Rough figures, taken from calculations and perturbed at random

{"compound": "baddeleyite-type HfO2", "system": "calcium replacing a hafnium atom paired with titanium at a hafnium site", "method": "approximate HSE06", "remark": "the host may rearrange around Ca_Hf–Ti_Hf(+1); the host may rearrange around Ca_Hf(0)", "stabilization energy of the pair in Ca_Hf(0) + Ti_Hf(+1) → Ca_Hf–Ti_Hf(+1) [eV]": 0.35}